Q: What does an ML model of a dielectric-dependent hybrid + SOC give for SrSn0.75Ti0.25O3/Sr0.5Pb0.5HfO3 on Ba0.5Pb0.5Hf0.75Sn0.25O3(001) (remark: this method failed a lab check)?
A: The valence band step from Sr0.5Pb0.5HfO3 to SrSn0.75Ti0.25O3 is -1.0 eV.

Q: What does an ML model of a dielectric-dependent hybrid + SOC give for Ca0.5Sr0.5HfO3/KNbO3, (001) orientation, at the in-plane lattice constant of BaTiO3 (remark: this method failed a lab check)?
A: The valence band step from KNbO3 to Sr0.5Ca0.5HfO3 is -0.4 eV.